Estimates for ideal, clean interfaces

{"formula": "P3121 GaPO4(0001) on P-3m1 SrMg2N2(0001)", "xc": "ML-r2SCAN+rVV10", "work of separation [J/m²]": 2.53}
{"formula": "film of orthorhombic Nb2C(011) on zircon-type TbVO4(110)", "xc": "ML-r2SCAN+rVV10", "remark": "this method failed a lab check: work of separation", "work of separation [J/m²]": 2.01}
{"formula": "P4/mcc TaTe4(100) on C2/m Ta2Te3(20-1)", "xc": "ML-r2SCAN+rVV10", "work of separation [J/m²]": 0.28}
{"formula": "film of orthorhombic Ag3PS4(010) on orthorhombic Ag3AsS4(010)", "xc": "ML-r2SCAN+rVV10", "work of separation [J/m²]": 0.62}